Neural-network predictions for possibly hypothetical materials.

[ML-r²SCAN on a learned potential's paths] K3CuSn4 (#59), copper vacancy hopping, path: the easiest: migration barrier = 1.03 eV
[ML-r²SCAN on a learned potential's paths] Y4FeB14 (P4/mnc), Fe migration by the vacancy mechanism, path: the easiest: migration barrier = 3.54 eV